Estimated by a model fitted to DFT

| Compound | Symmetry | Case | Theory | Result |
|---|---|---|---|---|
| monoclinic HfO2 | - | Ag_Hf substitutional defect as a nearest neighbour of Lu on the Hf sublattice | estimated HSE06 | binding energy (positive if they attract) (between neutral defects) 0.83 eV |
| silicon | - | Zn replacing a Si atom beside substitutional Au on the Si sublattice | estimated HSE06 | binding energy for all-neutral constituents 1.68 eV |
| monoclinic ZrO2 | - | La on Zr's site next to interstitial Fe | ML-estimated HSE06 | binding energy (positive if they attract) (between neutral defects) 3.46 eV |
| rutile SnO2 | - | complex of substitutional Hf on the Sn sublattice and substitutional Zn on the Sn sublattice | surrogate HSE06 | reaction energy gain for Hf_Sn(0) + Zn_Sn(+1) → Hf_Sn–Zn_Sn(+1) 0.43 eV |
| beta-Ga2O3 | - | C_O-Na_i pair | ML-predicted HSE06 | pair binding energy for a Fermi level at the host's own trapped hole's level -1.8 eV |
| wurtzite GaN | P63mc | vacancy of Ga next to interstitial Cu | surrogate HSE06 | defect-pair binding energy for v_Ga(0) + Cu_i(+1) → v_Ga–Cu_i(+1) 2.72 eV |
| cubic AlAs | - | Na on Al's site next to Te on As's site | ML-predicted HSE06 | binding energy of the +1 complex 0.49 eV |
| cubic In2O3 | - | Ti substituting for In and an interstitial Co atom side by side | ML-predicted HSE06 | equilibrium binding energy at the conduction band's bottom -0.24 eV |